Sr3SnV2O9 (space group C2, monoclinic) by ML-r2SCAN+U -> K_0 162 GPa
SrGeSeO (space group Fm-3m, cubic) by ML-r²SCAN -> K_0 63 GPa
Sr3MgSb3 (space group Pmmn, orthorhombic) by ML-r²SCAN -> K_0 35 GPa
La2NBr (space group R-3m, rhombohedral) by ML-PBEsol -> K_0 77 GPa
NdAu2Si2 (space group I4/mmm, tetragonal) by ML-r²SCAN -> K_0 123 GPa
Au4AlGe (space group Immm) by ML-r²SCAN -> K_0 115 GPa
Nb4MoS8 (space group P6_3/mmc, hexagonal) by ML-r²SCAN -> K_0 94 GPa
ZrTa2Pt6 (space group Pmmn, orthorhombic) by ML-r²SCAN -> K_0 251 GPa